formula & method & remark & ideal work of separation [J/m2] \\
\hline
P63/mmc Pm(0001) on P63/mmc MoSe2(0001) & ML-r²SCAN+rVV10 & this method failed a lab check & 1.4 \\
ZnGa₂O₄ (111) [Fd-3m]/RbO (011) [Immm], fit 3 & ML-r²SCAN+rVV10 & this method failed a lab check & 1.7 \\
Pm (0001) [P6₃/mmc]/TiC (100) [Fm-3m] & ML-r²SCAN+rVV10 & this method failed a lab check & 2.7 \\
BiVO₄ (110) [C2/c]/CuInS₂ (110) [I-42d], fit 2 & ML-r²SCAN+rVV10 & this method failed a lab check & 0.6 \\
Pd (100) [Fm-3m]/BaTiO₃ (110) [P4mm] & ML-r²SCAN+rVV10 & this method failed a lab check & 1.3 \\
InAs (110) [F-43m]/Cu₂ZnSnS₄ (100) [I-4] & ML-r²SCAN+rVV10 & this method failed a lab check & 1.0 \\
LaCuO₂ (01-12) [R-3m]/NdS (100) [Fm-3m], fit 2 & ML-r²SCAN+rVV10 & this method failed a lab check & 1.0 \\
MgAl₂O₄ (110) [Fd-3m]/KBr (110) [Fm-3m] & ML-r²SCAN+rVV10 & this method failed a lab check & 0.6 \\
ZnS (110) [F-43m]/RbI (100) [Fm-3m] & ML-r²SCAN+rVV10 & this method failed a lab check & 0.2 \\
Co₂FeGa (100) [Fm-3m]/Sb₂S₃ (100) [Pnma] & ML-r²SCAN+rVV10 & this method failed a lab check & 2.5 \\
Ta (110) [Im-3m]/Rb₂PbCl₆ (111) [Fm-3m] & ML-r²SCAN+rVV10 & this method failed a lab check & 2.8 \\
NbPd₃ (101) [I4/mmm]/MgPd (110) [Pm-3m] & ML-r²SCAN+rVV10 & this method failed a lab check & 3.3 \\
MgSiN₂ (010) [Pna2₁]/Pd₃P₂S₈ (0001) [P-3m1] & ML-r²SCAN+rVV10 & this method failed a lab check & 0.2 \\
PbTiO₃ (110) [Pm-3m]/NbBO₄ (110) [I4₁/amd] & ML-r²SCAN+rVV10 & this method failed a lab check & 1.8 \\
AlN (10-10) [P6₃mc]/CoF₂ (100) [P4₂/mnm] & ML-r²SCAN+rVV10 & this method failed a lab check & 2.2 \\
Al₂O₃ (01-12) [R-3c]/BaB₂Se₆ (001) [Cmce] & ML-r²SCAN+rVV10 & this method failed a lab check & 0.4 \\